{"compound": "glassy Ge–Te–Se–S (21 at.% Ge, 58 at.% Te, 8 at.% Se and 13 at.% S)", "method": "ML-r2SCAN with HSE06's shift", "remark": "a learned potential made the glass; this method failed a lab check", "predicted optical gap E_opt from Tauc extrapolation [eV]": 0.76}